README: all listed values are machine-learned estimates of what the stated method would give and should not be cited as calculations or measurements. Some random noise has been added.

System: an interstitial Zn atom at the Si(111) face beneath a layer of TiB2 (AlB2 type) (remark: an idealized interface); functional: estimated r2SCAN; segregation energy per dopant atom: about -1.3 eV.
In the estimated r2SCAN description of interstitial Zr where ZrSi2 meets Ge(001) (remark: an idealized interface), the segregation energy (minimum dopant energy over interface sites minus its energy within the semiconductor) is about -2.8 eV.
This section concerns an interface between V3Ir and Si(001) containing the N_Si substitutional defect (remark: an idealized interface), whose energy of segregation (dopant at the optimal interface site minus dopant in the semiconductor) in estimated r2SCAN is -2.3 eV.
With the estimated r2SCAN functional, the interfacial segregation energy for the Ru_i defect at the interface of SiGe(001) with an overlayer of V5Si3 (remark: an idealized interface) works out to -3.1 eV.
The segregation energy (energy change on moving the dopant from inside the semiconductor to its most stable interface site) for W at an interstitial site at the interface of SiGe(110) with an overlayer of Ru2Si (remark: an idealized interface), according to estimated r2SCAN, is about -2.5 eV.
In the estimated r2SCAN description of an interstitial Ti atom at the interface of Si(001) with an overlayer of TiGa3 (relaxed from COD 1533859) (remark: an idealized interface), the solute segregation energy (energy with the dopant at its preferred interface site less that with it in the semiconductor) is -2.3 eV.
[estimated r2SCAN] The interfacial segregation energy (energy at the preferred interface site, taking the semiconductor interior as zero) for an interface between Mg and SiGe(001) containing the Sb_Si substitutional defect (remark: an idealized interface) is -2.4 eV.
The table lists the estimated r2SCAN segregation energy (dopant energy at the best interface site minus that inside the semiconductor) for Cr at an interstitial site at an interface site in the Y3Au2/SiGe(001) stack (remark: an idealized interface) as -1.2 eV.
Going by estimated r2SCAN, the interfacial segregation energy for a single Ge atom replacing Si in the interfacial region of PdSi/Si(110) (remark: an idealized interface) should be 0.04 eV.
Result for a substitutional Be atom at the interface of CuAl (relaxed from COD 9017528) on Si(001) (remark: an idealized interface), estimated r2SCAN level, interface segregation energy (referenced to the dopant inside the semiconductor, negative if the best interface site attracts it): -1.5 eV.
With the estimated r2SCAN functional, the segregation energy (energy change on moving the dopant from inside the semiconductor to its most stable interface site) for interstitial Pd at the interface that Si(001) forms with La5Si3 (remark: an idealized interface) works out to about -1.80 eV.
Estimated r2SCAN interface segregation energy (lowest-energy interface site minus semiconductor bulk site) for the Er/Si(001) interface with one Mn atom in an interstitial position (remark: an idealized interface): -2.07 eV.
For an extra Ru atom between lattice sites in the interfacial region of WB2 (relaxed from COD 1510852)/Si(111) (remark: an idealized interface), the bulk-to-interface transfer energy (dopant energy at the best interface site minus that in the semiconductor) at the estimated r2SCAN level of theory is about -2.27 eV.
Estimated r2SCAN predicts the interfacial segregation energy (energy at the preferred interface site, taking the semiconductor interior as zero) for substitutional P on the Si site sitting between the amorphous Y2Zr2O7 film and the Si3Ge(001) surface (remark: an idealized interface; a learned potential made the glass) to be -0.5 eV.
The estimated r2SCAN number for the interfacial segregation energy of C occupying one Si site where TiN (rock salt) meets Si(001) (remark: an idealized interface) is about -0.7 eV.
With exchange and correlation described by estimated r2SCAN, the segregation energy (energy change on moving the dopant from inside the semiconductor to its most stable interface site) for Yb3Ge5 (AlB2 type with ordered vacancies) on Ge(111) with substitutional S on the Ge site at the interface (remark: an idealized interface) is -2.0 eV.
If estimated r2SCAN is used for S at a site normally held by Si sitting between the AuAl2 (fluorite type) film and the Si(001) surface (remark: an idealized interface), the resulting segregation energy per atom (most stable interface position minus a position inside the semiconductor) is about -2.36 eV.
As for Be at a site normally held by Ge where V3Ge (relaxed from COD 1538974) meets Ge(110) (remark: an idealized interface), the minimum segregation energy (interface minus semiconductor interior, at the most favourable site) with estimated r2SCAN comes out at -0.4 eV.
